Surrogate-model predictions

diamond cubic Si (space group Fd-3m), Ge on Si's site next to interstitial Cl; estimated HSE; association energy for ($\mathrm{Ge_{Si}}$-$\mathrm{Cl_{i}}$)$^{×}$ formed from $\mathrm{Ge_{Si}}^{×}$ + $\mathrm{Cl_{i}}^{×}$ (positive if bound): -0.05 eV
rutile SnO$_{2}$, complex formed by O-site N and O-site Te (NO–TeO); estimated HSE; association energy for neutral defects (positive if bound): 0.31 eV
SiC (space group F-43m), F migration by the interstitial mechanism, 3C, charge +1; estimated r²SCAN; migration barrier: 2.6 eV
α-quartz SiO2 (space group P3221), Be on Si's site next to Cu on Si's site; estimated HSE (remark: shallow levels aren't counted); (2−/−) defect level above the top of the valence band: 3.25 eV
zircon (ZrSiO$_{4}$), complex formed by Si-site Na and a Zr vacancy (NaSi–VZr); ML-HSE; association energy for neutral defects (positive if bound): 3.26 eV
orthorhombic Si$_{2}$N$_{2}$O, diffusion of interstitial Cu, doubly positive; estimated HSE; migration barrier: 0.38 eV
AlAs, complex formed by an Al antisite on the As site and an As vacancy (AlAs–VAs); estimated HSE (remark: shallow levels aren't counted); (0/+) defect level above the top of the valence band: 0.83 eV
monoclinic HfO2 (space group P21/c), C on Hf's site next to interstitial H; ML-HSE (remark: shallow levels aren't counted); (−/+) defect level above the top of the valence band: 3.26 eV